Surrogate-model predictions for possibly hypothetical materials (not simulated directly).

Task: estimate the ML-HSE06 hybrid DFT result for Al on Zn's site in Zn3TeSe2 [Cc] (remark: further charges may be stable).
Answer: (+1/0) CTL above the VBM 2.26 eV

Task: estimate the ML-HSE06 hybrid DFT result for Mg vacancy in MgSnAs2 [I-42d] (remark: further charges may be stable).
Answer: (+1/0) CTL above the VBM 0.50 eV

Q: What does ML-r²SCAN+rVV10 with HSE06 band edges give for Mg (0001) on ZnGa2O4 (001) (spinel type)?
A: The barrier height ΦBn is 0.05 eV.

Q: What does ML-r2SCAN meta-GGA give for the (10-10) surface of SrHgPb [P63mc]?
A: The WF is 2.51 eV.

Task: estimate the ML-HSE06 hybrid DFT result for barium yttrium oxide (Ba5YO6) [C2/m, #12].
Answer: predicted energy gap 0.00 eV

Task: estimate the ML model of the study of a defect (r²SCAN+rVV10, against HSE06's band edges) result for interstitial H in In2Ga8As9P [P1] (remark: further charges may be stable).
Answer: defect formation enthalpy at mid-gap EF under the growth conditions most favourable to the defect 1.94 eV

Task: estimate the ML-r²SCAN with HSE06 band edges result for Lu on Li's site in Li2MgSi [P-43m] (remark: further charges may be stable).
Answer: (+1/0) CTL above the VBM 0.46 eV

Q: What does ML-r²SCAN+U give for Ba2CuGe2O7 [P-421m] (at 300 K)?
A: The lattice thermal conductivity without isotope scattering is 1.28 W m-1 K-1.

Q: What does ML-r2SCAN meta-GGA give for dysprosium palladium arsenide (DyPd4As2) [P4_2/mnm, #136]?
A: The ωp is 3.45 eV.

Q: What does ML-DFT (PBEsol) give for calcium tantalum titanium nitride (CaTaTiN4) [R-3m, #166]?
A: The modulus of rigidity is 72 GPa.

Q: What does ML-r²SCAN+D3 give for glassy Se-As-Si-Sb (26 at.% As, 13 at.% Si and 7 at.% Sb, balance Se) (remark: a learned potential made the glass)?
A: The predicted band gap excluding tail states is 1.84 eV.

Q: What does ML-r2SCAN meta-GGA give for silver gadolinium oxide (Ag3GdO3) [Pmc2_1, #26]?
A: The effective mass of holes is 2.22 m₀.

Q: What does ML-r²SCAN+U, with HSE06's ε∞ give for thallium tungsten oxide (Tl2WO6) [P4_2/mnm, #136]?
A: The static dielectric constant ε0 is 32.3.

Q: What does ML-r2SCAN meta-GGA give for the (011) surface of MgYAgSe3 [Cmcm]?
A: The valence band maximum below the vacuum level is 5.56 eV.

Task: estimate the ML-r²SCAN with HSE06 band edges result for Zr on Lu's site in LuVO4 [I41/a] (remark: further charges may be stable).
Answer: (+1/0) CTL above the VBM 3.26 eV

Q: What does ML-r2SCAN meta-GGA give for the (001) surface of Mg6Zn3P3N11 [P1]?
A: The valence band maximum below the vacuum level is 4.25 eV.

Task: estimate the ML-r²SCAN+D3 result for glassy S-Te-Si-Sb (25 at.% Te, 22 at.% Si and 21 at.% Sb, balance S) (remark: a learned potential made the glass).
Answer: predicted band gap excluding tail states 1.63 eV

Q: What does ML-r2SCAN meta-GGA give for Y8Mn15Ni5B16 [P-31m]?
A: The formation enthalpy is -0.41 eV atom⁻¹.

Task: estimate the ML-r2SCAN meta-GGA result for LaAgBi2O5 [P-1].
Answer: formation enthalpy -1.76 eV atom⁻¹

Q: What does ML-r2SCAN meta-GGA give for HoBi2O4Br [P4/mmm, #123]?
A: The effective mass of holes is 0.96 m₀.

Q: What does ML-r2SCAN meta-GGA give for Ta6W5Mn [Immm]?
A: The ωp is 5.07 eV.

Q: What does ML-r²SCAN with hybrid band edges give for a-MgHfO3/4H-SiC (remark: a learned potential made the glass; this method failed a lab check)?
A: The conduction-band offset ΔEc (MgHfO3 minus 4H-SiC) is 0.69 eV.

Q: What does ML-r²SCAN+rVV10 give for the (100) surface plane of calcium tin sulfide (Ca4SnS5) [C2/m, #12]?
A: The surface energy γ is 0.50 J m-2.

Task: estimate the ML-r²SCAN+rVV10 result for Mo2(BF4)F [Cm, #8].
Answer: effective mass of holes 3.6 m₀

Q: What does ML-r2SCAN meta-GGA give for a dilute Ni solute in Rh [Fm-3m]?
A: The dissolution energy from the elemental solute is 0.16 eV.

Task: estimate the ML-r²SCAN+rVV10 result for glassy indium tin titanium zinc oxide (In0.47Sn0.22Ti0.21Zn0.1O1.665) (remark: a learned potential made the glass).
Answer: energy of formation from the elements -2.11 eV atom⁻¹

Q: What does ML-r²SCAN+rVV10 give for the (010) surface of Rb8Au2O3 [C2/m]?
A: The valence band maximum below the vacuum level is 2.38 eV.

Task: estimate the ML-r²SCAN+rVV10 result for C12H16Ge2CaO6 [P-1, #2].
Answer: formation enthalpy -0.56 eV atom⁻¹

Q: What does ML-r²SCAN+rVV10 give for the (10-17) surface plane of sodium barium oxide (Na2Ba2O3) [R-3m, #166]?
A: The surface energy γ is 0.56 J m-2.

Task: estimate the ML-r2SCAN meta-GGA result for Ga3SiGeAs3 [P4/mmm, #123] (remark: without LO-TO splitting).
Answer: maximum zone-center phonon frequency (no LO-TO splitting) 379 cm⁻¹

Q: What does ML-r²SCAN+rVV10 with HSE06 band edges give for single-layer SnO in contact with Ti3C2Cl2 (remark: this method failed a lab check)?
A: The barrier height ΦBn is 2.50 eV.

Task: estimate the ML-HSE06 with spin–orbit coupling result for In0.4375Ga0.5625As/In0.8125Al0.1875As on GaAs(001) (remark: this method failed a lab check).
Answer: valence band discontinuity ΔEv (positive if higher in In0.4375Ga0.5625As) -0.02 eV